amorphous Al2O3–Ag3Nb interface, with 7 interfacial O atoms per nm²; ML-r2SCAN (remark: a learned potential made the glass; this method failed a lab check); effective work function 5.54 eV
amorphous Al2O3–Pd3Y interface; ML-r2SCAN (remark: a learned potential made the glass; this method failed a lab check); effective work function 4.35 eV
amorphous ZrO2–crystalline Mo3Ru interface; ML-r2SCAN (remark: a learned potential made the glass; this method failed a lab check); effective work function 4.07 eV
amorphous HfO2–W3In interface; ML-r2SCAN (remark: a learned potential made the glass; this method failed a lab check); effective work function 4.01 eV
amorphous HfSiO4–crystalline Re3Zn interface; ML-r2SCAN (remark: a learned potential made the glass; this method failed a lab check); effective work function 4.59 eV
amorphous SiO2–FeZn interface; ML-r2SCAN (remark: a learned potential made the glass; this method failed a lab check); effective work function 3.90 eV
amorphous HfSiO4–HfSr interface, with 4.5 interfacial O atoms per nm²; ML-r2SCAN (remark: a learned potential made the glass; this method failed a lab check); effective work function 3.65 eV
amorphous HfO2–crystalline PbLuIr2 interface; ML-r2SCAN (remark: a learned potential made the glass; this method failed a lab check); effective work function 4.10 eV
Pt3Rh on amorphous Al2O3 with 2 O/nm² between them; ML-r2SCAN (remark: a learned potential made the glass; this method failed a lab check); effective work function 5.72 eV
amorphous Al2O3–crystalline Nb3TaC4 interface, with 7 interfacial O atoms per nm²; ML-r2SCAN (remark: a learned potential made the glass; this method failed a lab check); effective work function 4.57 eV
amorphous Al2O3–crystalline W3Tc interface, with 2 interfacial O atoms per nm²; ML-r2SCAN (remark: a learned potential made the glass; this method failed a lab check); effective work function 4.48 eV
amorphous ZrO2–TaW interface, with 4.5 interfacial O atoms per nm²; ML-r2SCAN (remark: a learned potential made the glass; this method failed a lab check); effective work function 4.03 eV
amorphous HfO2–OsCd interface; ML-r2SCAN (remark: a learned potential made the glass; this method failed a lab check); effective work function 3.83 eV
amorphous ZrO2–largely disordered LaW interface; ML-r2SCAN (remark: a learned potential made the glass; this method failed a lab check); effective work function 3.49 eV
amorphous HfSiO4–Al3Ca interface, with 7 interfacial O atoms per nm²; ML-r2SCAN (remark: a learned potential made the glass; this method failed a lab check); effective work function 3.65 eV
amorphous HfO2–largely disordered HfY interface; ML-r2SCAN (remark: a learned potential made the glass; this method failed a lab check); effective work function 3.38 eV